Surrogate-model predictions

| formula | functional | remark | work of separation W_sep [J/m^2] |
|---|---|---|---|
| P6/mmm ScB2(11-20) on Im-3m Fe(110) | ML-estimated r²SCAN+rVV10 | - | 4 |
| trigonal La₂O₂S (0001)/orthorhombic InI (010) stack | ML-estimated r²SCAN+rVV10 | - | 0.4 |
| orthorhombic LaRhO₃ (100)/cubic BaO (100) stack | ML-estimated r²SCAN+rVV10 | - | 0.8 |
| cubic HfW₂ (110)/monoclinic CuAl (101̄) stack | ML-estimated r²SCAN+rVV10 | - | 4.2 |
| F-43m ThNiSn(110) on Imma Ca3GeO(121) | ML-estimated r²SCAN+rVV10 | - | 1.7 |
| orthorhombic Pt₃Ge₂ (001)/Td-TaIrTe₄ (001) stack | ML-estimated r²SCAN+rVV10 | - | 0.5 |
| Sc (0001) on CaZrO₃ (001) | ML-estimated r²SCAN+rVV10 | this method failed a lab check: a work of adhesion's change between two substrates | 2.3 |
| rhombohedral BaSiF₆ (112̄0)/trigonal Te (101̄0) stack | ML-estimated r²SCAN+rVV10 | - | 0.2 |
| tetragonal WSi₂ (101)/hexagonal close-packed Os (0001) stack | ML-estimated r²SCAN+rVV10 | - | 4.6 |
| monoclinic ZnSiO₃ (100)/grossite CaAl₄O₇ (100) stack | ML-estimated r²SCAN+rVV10 | - | 1.6 |
| orthorhombic SrN₆ (001)/rhombohedral CuRhO₂ (101̄1) stack | ML-estimated r²SCAN+rVV10 | - | 1.1 |
| tetragonal Mo₂B (101)/rhombohedral Ba₃As₂O₈ (011̄5) stack | ML-estimated r²SCAN+rVV10 | this method failed a lab check: work of separation | 1.4 |
| Pm-3m ScPd3(110) on P42/mnm IrO2(100) | ML-estimated r²SCAN+rVV10 | - | 3.4 |
| cubic ScAl₃ (110)/Chevrel-phase Mo₃Te₄ (011̄2) stack | ML-estimated r²SCAN+rVV10 | - | 1.3 |
| orthorhombic Fe₃Al₂Si₄ (010)/tetragonal NbPd₃ (101) stack | ML-estimated r²SCAN+rVV10 | - | 4.4 |
| P-3m1 ZrSe2(0001) on Cmcm BaCu4S3(010) | ML-estimated r²SCAN+rVV10 | - | 0.5 |
| hexagonal close-packed Os (0001)/orthorhombic CsS (011) stack | ML-estimated r²SCAN+rVV10 | this method failed a lab check: work of separation | 0.5 |
| Pm-3m TiIr3(111) on P63mc PbI2(0001) [4H polytype] | ML-estimated r²SCAN+rVV10 | this method failed a lab check: work of separation | 0.7 |
| face-centered cubic Pd (111)/ε-Ni₃N (0001) stack | ML-estimated r²SCAN+rVV10 | - | 4.4 |
| P4/mmm CoPt(101) on R-3m RbSmS2(0001) | ML-estimated r²SCAN+rVV10 | this method failed a lab check: work of separation | 0.4 |
| orthorhombic CuTe (001)/tetragonal YSi₂ (001) stack | ML-estimated r²SCAN+rVV10 | - | 0.4 |
| P63/mmc Lu(0001) on C2/m TaSb2(10-1) | ML-estimated r²SCAN+rVV10 | - | 2.5 |